Crystal  Theory  Remark  Density [g/cc]
melt-quenched amorphous SiCaYON (25.2 at.% Si, 13.8 at.% Ca, 1.6 at.% Y, 44.5 at.% O and 14.8 at.% N)  ML-r2SCAN+rVV10  a learned potential made the glass  2.91
melt-quenched amorphous GaLaON (23.5 at.% Ga, 21.7 at.% La, 28.5 at.% O and 26.3 at.% N)  ML-r2SCAN+rVV10  a learned potential made the glass  5.90
melt-quenched amorphous magnesium indium oxide (In/(Mg+In) = 0.36)  ML-r2SCAN+rVV10  a learned potential made the glass  4.74
amorphous W36Mg35Ge29 oxide  ML-r2SCAN+rVV10  a learned potential made the glass  4.98
amorphous Mo57Cu30Al13  ML-DFT (r2SCAN)  a learned potential made the glass  8.82
amorphous Co64Si27Cu9  ML-DFT (r2SCAN)  a learned potential made the glass  7.68
melt-quenched amorphous Se-Te-Sb (30 at.% Te and 24 at.% Sb, balance Se)  ML-r2SCAN+rVV10  a learned potential made the glass  5.36
amorphous Al42Ge13Te45  ML-r2SCAN+rVV10  a learned potential made the glass  4.57
melt-quenched amorphous TaPLaON (27.4 at.% Ta, 2.9 at.% P, 1.6 at.% La, 48.4 at.% O and 19.8 at.% N)  ML-r2SCAN+rVV10  a learned potential made the glass  7.78
melt-quenched amorphous tantalum titanium barium oxide (Ti/(Ta+Ti+Ba) = 0.28, Ba/(Ta+Ti+Ba) = 0.1)  ML-r2SCAN+rVV10  a learned potential made the glass  6.60
melt-quenched amorphous S-Se-Si (21 at.% Se and 8 at.% Si, balance S)  ML-r2SCAN+rVV10  a learned potential made the glass  2.45
melt-quenched amorphous Te-As-Se (39 at.% As and 16 at.% Se, balance Te)  ML-r2SCAN+rVV10  a learned potential made the glass  5.18
a-Fe-B-Nb (10 at.% B and 6 at.% Nb, balance Fe)  ML-DFT (r2SCAN)  a learned potential made the glass  7.62
amorphous Fe55Si23B9C13  ML-DFT (r2SCAN)  a learned potential made the glass  6.34
melt-quenched amorphous GeBiZnZrON (16.1 at.% Ge, 11.1 at.% Bi, 6.9 at.% Zn, 4.2 at.% Zr, 56 at.% O and 5.5 at.% N)  ML-r2SCAN+rVV10  a learned potential made the glass  6.09
melt-quenched amorphous zirconium aluminum hafnium oxide (Al/(Zr+Al+Hf) = 0.43, Hf/(Zr+Al+Hf) = 0.03)  ML-r2SCAN+rVV10  a learned potential made the glass  4.81